Every entry in this file is a machine-learned estimate of what the listed functional would return, not a calculated or measured result. Some random noise has been added.

In surrogate HSE06, the binding energy E_b for neutral defects (isolated defects minus complex) associated with a vanadium interstitial defect adjacent to a sulfur-for-silicon substitution in zinc-blende Si0.5Ge0.5 (ordered alloy) is about 1.16 eV.
Question: For B-terminated Ta2B(001) (CuAl2 type) coated with TiN(001), with S at an areal density of 2.2 nm^-2 at the boundary (remark: this method has passed no lab check, and failed one on pairs that react), what is the work of separation in surrogate r2SCAN+rVV10? Answer: 1.3 J/m^2.
Surrogate HSE06 predicts the pair binding energy (energy released on pairing) for neutral defects for a Bi_{Si}-Y_{Si} pair in hafnium orthosilicate (I41/amd) to be 6.1 eV.
We consider the O_Si-Co_Si associate in zinc-blende Si0.5Ge0.5 (F-43m, cubic, an ordered alloy), for which the surrogate HSE06 binding energy (positive if they attract) (between neutral defects) is 1.4 eV.
When W on Si's site next to interstitial Zr in diamond cubic Si (Fd-3m) is treated with surrogate HSE06, the pairing energy (> 0 is attractive) for neutral pair from neutral constituents is 2.2 eV.
Estimated binding energy (positive if they attract) (between neutral defects) for the complex formed by a Ge substitutional on Zn and an interstitial Nb atom (Ge_Zn–Nb_i) in zinc(II) oxide (surrogate HSE06): 0.82 eV.
When the Bi_Si substitutional defect at the junction of GdSi and SiGe(001) (remark: an idealized interface) is treated with surrogate r2SCAN, the interface segregation energy is -3.1 eV.
If surrogate r2SCAN+rVV10 is used for the W(110)/WSi2(101) (molybdenum disilicide type) interface after the addition of 8.6 atoms of Cl per square nanometre (remark: this method has passed no lab check, and failed one on pairs that react), the resulting work of separation (relaxed separated slabs minus the joined interface, per unit area, with the impurity on its preferred side) is 0.6 J/m^2.
The surrogate r2SCAN functional places the segregation energy (minimum dopant energy over interface sites minus its energy within the semiconductor) for the Zr interstitial at the buried interface of Sc5Si3-covered Si(111) (remark: an idealized interface) at -2.5 eV.
Using surrogate HSE06, we find that the E$_{b}$ (neutral pair from neutral constituents, energy released on pairing) for a H substitutional on S paired with the O interstitial (H$_{S}$–O$_{i}$) in 2H-WS$_{2}$ is about 3.03 eV.
Within surrogate r2SCAN, the segregation energy per atom (most stable interface position minus a position inside the semiconductor) for Bi at a site normally held by Si at the boundary between SiGe(110) and a film of Cr (remark: an idealized interface) comes to -0.4 eV.
Note that the surrogate HSE06 binding energy (energy released on pairing) for neutral pair from neutral constituents for a vacancy of Ge next to interstitial Co in diamond-cubic Ge (Fd-3m) is 3.48 eV.
Next is Ru on a lattice site paired with Na at an interstitial site in diamond-cubic germanium (Fd-3m, no. 227), where surrogate HSE06 puts the pair binding energy (neutral pair from neutral constituents, isolated defects minus complex) at about 0.85 eV.
For the scandium-tungsten pair (Scᵢ–W_Si) in diamond cubic elemental silicon (#227), we find the surrogate HSE06 association energy (neutral pair from neutral constituents, energy cost of separating the pair) to be 2.3 eV.
The surrogate r2SCAN number for the dopant segregation energy of substitutional Zn on the Si site in the interfacial region of LaH2/Si(111) (remark: an idealized interface) is about -0.6 eV.
